Estimated by a model fitted to DFT

[ML-r2SCAN+rVV10] bcc niobium (100)/L12 NbRh₃ (111) interface: separation work = 4.55 J m⁻²
[ML-r2SCAN+rVV10] orthorhombic platinum digermanide (110)/tetragonal cadmium tin phosphide (110) interface (remark: this method failed a lab check: work of separation): separation work = 0.93 J m⁻²
[ML-r2SCAN+rVV10] Pnma HfSi(001) on P4/nmm ZrS(001): separation work = 1.45 J m⁻²
[ML-r2SCAN+rVV10] hexagonal palladium silicide (112̄1)/cubic cesium bromide (110) interface (remark: this method failed a lab check: work of separation): separation work = 0.49 J m⁻²
[ML-r2SCAN+rVV10] cubic erbium antimonide (100)/tetragonal copper dialuminide (211) interface: separation work = 1.43 J m⁻²
[ML-r2SCAN+rVV10] hcp erbium (101̄0)/tetragonal barium titanate (100) interface (remark: this method failed a lab check: work of separation): separation work = 3.07 J m⁻²
[ML-r2SCAN+rVV10] fcc silver (110)/bcc chromium (111) interface: separation work = 2.65 J m⁻²
[ML-r2SCAN+rVV10] tetragonal iron palladium (001)/trigonal hafnium ditelluride (0001) interface: separation work = 1.39 J m⁻²
[ML-r2SCAN+rVV10] C15 LuIr₂ (111)/monoclinic Nb₆C₅ (111̄) interface: separation work = 4.03 J m⁻²
[ML-r2SCAN+rVV10] Pm-3m ScPt(110) on P63/mmc CaIn2P2(10-10) (remark: this method failed a lab check: work of separation): separation work = 0.97 J m⁻²
[ML-r2SCAN+rVV10] tetragonal potassium tetrachloroplatinate (001)/tetragonal barium trisulfide (001) interface: separation work = 0.22 J m⁻²
[ML-r2SCAN+rVV10] I-42d CdSnP2(110) on Pnma SrHfO3(001): separation work = 1.17 J m⁻²
[ML-r2SCAN+rVV10] tetragonal FeNi (100)/orthorhombic germanium monosulfide (100) interface (remark: this method failed a lab check: work of separation): separation work = 2.06 J m⁻²
[ML-r2SCAN+rVV10] fcc rhodium (111)/rutile iridium oxide (101) interface: separation work = 3.19 J m⁻²
[ML-r2SCAN+rVV10] bcc vanadium (110)/cubic TbHg (100) interface: separation work = 3.25 J m⁻²
[ML-r2SCAN+rVV10] fcc aluminum (110)/tetragonal niobium phosphide (001) interface: separation work = 3.32 J m⁻²
[ML-r2SCAN+rVV10] antifluorite dirhodium phosphide (111)/cubic potassium zinc fluoride (100) interface (remark: this method failed a lab check: work of separation): separation work = 0.79 J m⁻²
[ML-r2SCAN+rVV10] perovskite Ti₃AlC (111)/hexagonal YCu₅ (0001) interface: separation work = 4.07 J m⁻²
[ML-r2SCAN+rVV10] Fm-3m Cu(110) on F-43m NbFeSb(110) (remark: this method failed a lab check: work of separation): separation work = 3.09 J m⁻²
[ML-r2SCAN+rVV10] CsCl-type NdHg (111)/cubic hafnium carbide (100) interface: separation work = 1.68 J m⁻²
[ML-r2SCAN+rVV10] tetragonal chromium dioxide (101)/rhombohedral Ti₈C₅ (0001) interface: separation work = 5.35 J m⁻²
[ML-r2SCAN+rVV10] Pm-3n Nb3Au(111) on R-3m RbLaSe2(0001) (remark: this method failed a lab check: work of separation): separation work = 0.34 J m⁻²
[ML-r2SCAN+rVV10] cubic dysprosium dihydride (111)/fluorite-type PtIn₂ (110) interface: separation work = 1.7 J m⁻²
[ML-r2SCAN+rVV10] tetragonal titanium diantimonide (112)/orthorhombic iron diphosphide (010) interface (remark: this method failed a lab check: work of separation): separation work = 1.99 J m⁻²
[ML-r2SCAN+rVV10] cubic AuZn (111)/L12 NbRh₃ (110) interface: separation work = 3.9 J m⁻²
[ML-r2SCAN+rVV10] Cmcm NiB(010) on Fm-3m ThGe(100): separation work = 2.83 J m⁻²
[ML-r2SCAN+rVV10] bcc lithium (111)/cubic cobalt disilicide (111) interface: separation work = 2.39 J m⁻²
[ML-r2SCAN+rVV10] P63/mmc K3Sb(0001) on Pnnm FeAs2(001): separation work = 0.82 J m⁻²
[ML-r2SCAN+rVV10] P63/mcm Sc5Ge3(10-11) on I4/mmm La2BiO2(103): separation work = 1.62 J m⁻²
[ML-r2SCAN+rVV10] CuPd (110)/vanadium monoboride (101) (CrB structure) interface (remark: this method has passed no lab check, and failed one on pairs that react): ideal work of separation (W_sep) = 3.79 J m⁻²
[ML-r2SCAN+rVV10] orthorhombic Ag₃Sn (001)/tetragonal barium hydride iodide (001) interface (remark: this method failed a lab check: work of separation): separation work = 0.32 J m⁻²
[ML-r2SCAN+rVV10] orthorhombic rhodium(III) oxide (100)/cubic calcium oxide (100) interface: separation work = 1.29 J m⁻²